Machine-learning estimates, not calculations

Compound & Method & Remark & Work of separation [J/m²] \\
\hline
cubic Ir(110) on a pyrite-type PdSb$_{2}$(110) substrate & estimated r2SCAN+rVV10 & - & 3.53 \\
B2 TmTl(100) on a hexagonal ScB$_{2}$(0001) substrate & estimated r2SCAN+rVV10 & - & 4.11 \\
hexagonal Ti$_{2}$AlC(0001) on an orthorhombic Ru$_{5}$Si$_{3}$(100) substrate & estimated r2SCAN+rVV10 & - & 5.17 \\
Im-3m K(110) on P42/mnm ZnF2(100) & estimated r2SCAN+rVV10 & this method failed a lab check: work of separation & 0.9 \\
cubic Laves phase YRh$_{2}$(110) on a cubic Nb$_{3}$Pt(110) substrate & estimated r2SCAN+rVV10 & - & 5.34 \\
SrZrN2(10-14) [R-3m]/K2PtCl6(100) [Fm-3m] & estimated r2SCAN+rVV10 & - & 0.97 \\
D0a Cu$_{3}$Al(001) on an orthorhombic LaBO$_{3}$(100) substrate & estimated r2SCAN+rVV10 & this method failed a lab check: work of separation & 1.17 \\
monoclinic YNbO$_{4}$(010) on a monoclinic Zn$_{3}$Mo$_{2}$O$_{9}$(001) substrate & estimated r2SCAN+rVV10 & - & 1.06 \\
tetragonal Sr$_{2}$TiO$_{4}$(001) on a monoclinic NdSe$_{2}$(100) substrate & estimated r2SCAN+rVV10 & - & 0.57 \\
cubic TiN(100) on a cubic FeSi(110) substrate & estimated r2SCAN+rVV10 & this method failed a lab check: work of separation & 2.04 \\
orthorhombic K$_{2}$S$_{3}$(110) on a cubic antiperovskite Na$_{3}$OCl(110) substrate & estimated r2SCAN+rVV10 & - & 0.4 \\
Pd(001) on YAlO3(010) (orthorhombic perovskite structure) & estimated r2SCAN+rVV10 & this method failed a lab check: a work of adhesion's change between two substrates & 2.06 \\
face-centered cubic Al(111) on a body-centered cubic Mo(111) substrate & estimated r2SCAN+rVV10 & - & 4.28 \\
MAX-phase Ti$_{2}$GaN(0001) on a cubic Ir(111) substrate & estimated r2SCAN+rVV10 & - & 6.41 \\
cubic BaNbO$_{3}$(100) on a cubic CdS(110) substrate & estimated r2SCAN+rVV10 & this method failed a lab check: work of separation & 0.97 \\
Pt$_{3}$Sn(111)/antifluorite-structured Na$_{2}$O(110) interface & estimated r2SCAN+rVV10 & this method failed a lab check: a work of adhesion's change between two substrates & 1.16 \\
tetragonal NbPd$_{3}$(101) on a trigonal Sc$_{2}$C(01$\bar{1}$1) substrate & estimated r2SCAN+rVV10 & - & 3.17 \\
full-Heusler Co$_{2}$MnSn(111) on a hexagonal CuS(0001) substrate & estimated r2SCAN+rVV10 & - & 2.81 \\
orthorhombic Ru$_{5}$Si$_{3}$(100) on a tetragonal Zr$_{3}$Si(100) substrate & estimated r2SCAN+rVV10 & - & 4.82 \\
P63/mmc Zr3Al3C5(0001) on P4/mmm NbIr(100) & estimated r2SCAN+rVV10 & - & 4.26 \\
Pm-3m VTc(111) on Fm-3m TaN(100) & estimated r2SCAN+rVV10 & - & 3.73 \\
cubic SrMg(100) on a hexagonal Sc$_{2}$O$_{2}$S(0001) substrate & estimated r2SCAN+rVV10 & this method failed a lab check: work of separation & 0.89 \\
orthorhombic Cu$_{2}$GeTe$_{3}$(010) on an orthorhombic GeS(100) substrate & estimated r2SCAN+rVV10 & this method failed a lab check: work of separation & 0.33 \\
Pm-3m ZrRh3(100) on Pnnm InS(100) & estimated r2SCAN+rVV10 & this method failed a lab check: work of separation & 2.38 \\
Fd-3m ZrMo2(111) on Im-3m W(111) & estimated r2SCAN+rVV10 & - & 5.47 \\
γ-Ni(100) on a cubic Rb$_{2}$SnCl$_{6}$(100) substrate & estimated r2SCAN+rVV10 & this method failed a lab check: work of separation & 0.4 \\
Fm-3m Ir(100) on Pnma BaCO3(001) & estimated r2SCAN+rVV10 & this method failed a lab check: work of separation & 0.46 \\
hexagonal Ti$_{2}$InN(0001) on an ilmenite-type CaSnO$_{3}$(10$\bar{1}$4) substrate & estimated r2SCAN+rVV10 & this method failed a lab check: work of separation & 3.9 \\
body-centered cubic Ra(110) on a cubic ZrRu(100) substrate & estimated r2SCAN+rVV10 & - & 2.03 \\
Fd-3m C(100) on Pnma CaZrO3(010) & estimated r2SCAN+rVV10 & - & 3 \\
MAX-phase Ti$_{2}$GaN(10$\bar{1}$0) on a tetragonal CuAu(101) substrate & estimated r2SCAN+rVV10 & - & 2.22 \\
Pm-3m ZrRu(110) on Immm K2PtS2(011) & estimated r2SCAN+rVV10 & this method failed a lab check: work of separation & 1.05 \\